Predictions of a model fitted to DFT for real and hypothetical materials (not simulated directly).

RhPb2 on AlGaN2(000-1)
functional: ML-DFT-r2SCAN
energy per unit interface area: 2.01 J m-2

MgIn/Si (110) stack
functional: ML-DFT-r2SCAN
energy per unit interface area: 0.72 J m-2

PdIn/Si (001) stack, with interfacial C
functional: ML-DFT-r2SCAN
energy per unit interface area: 0.97 J m-2

Zr5Pb3/diamond (111) stack
functional: ML-DFT-r2SCAN
energy per unit interface area: 2.74 J m-2

ScSi on GaN(000-1)
functional: ML-DFT-r2SCAN
energy per unit interface area: -0.35 J m-2

RhO2/AlGaAs2 (001) stack
functional: ML-DFT-r2SCAN
energy per unit interface area: -4.98 J m-2

RhSb/H-terminated diamond (110) stack
functional: ML-DFT-r2SCAN
energy per unit interface area: 0.05 J m-2

PdCu/ZnSe (001) stack
functional: ML-DFT-r2SCAN
energy per unit interface area: 0.81 J m-2

Mo3Ge/GaP (001) stack
functional: ML-DFT-r2SCAN
energy per unit interface area: 1.16 J m-2

NiSi/CdZnTe2 (001) stack
functional: ML-DFT-r2SCAN
energy per unit interface area: 1.35 J m-2

MgEr/Ga2AsSb (110) stack
functional: ML-DFT-r2SCAN
energy per unit interface area: -1.64 J m-2

CaAu5/β-Ga2O3 (100) stack
functional: ML-DFT-r2SCAN
energy per unit interface area: -0.55 J m-2

Cr3Si/6H-SiC (0001) stack
functional: ML-DFT-r2SCAN
energy per unit interface area: 2.74 J m-2

YPt2/InGaAs2 (001) stack
functional: ML-DFT-r2SCAN
energy per unit interface area: 0.34 J m-2

WIr3/AlGaAs2 (001) stack
functional: ML-DFT-r2SCAN
energy per unit interface area: 1.31 J m-2

Zr3Ir/AlN (10-10) stack
functional: ML-DFT-r2SCAN
energy per unit interface area: 1.25 J m-2

TiNi2Ga/4H-SiC (0001) stack
functional: ML-DFT-r2SCAN
energy per unit interface area: 1.73 J m-2

NiAs2 on F-terminated diamond(110)
functional: ML-DFT-r2SCAN
energy per unit interface area: -3.58 J m-2

Ti2Pd/SiGe (001) stack
functional: ML-DFT-r2SCAN
energy per unit interface area: 0.08 J m-2

Ru/H-terminated diamond (111) stack
functional: ML-DFT-r2SCAN
energy per unit interface area: 2.09 J m-2

Tb/α-Ga2O3 (0001) stack
functional: ML-DFT-r2SCAN
energy per unit interface area: -6.98 J m-2

ZrCo2/AlGaN2 (0001) stack
functional: ML-DFT-r2SCAN
energy per unit interface area: 0.27 J m-2

HfC/InAs (001) stack
functional: ML-DFT-r2SCAN
energy per unit interface area: 0.83 J m-2

W5Si3/Cd2SeTe (001) stack
functional: ML-DFT-r2SCAN
energy per unit interface area: 1.54 J m-2